Surrogate-model predictions

## zirconium molybdate (20-1) [C2/c] covered by gold(111) [Fm-3m]
surrogate r2SCAN+rVV10 results
remark: this method failed a lab check: work of separation
work of separation W_sep: 0.48 J/m²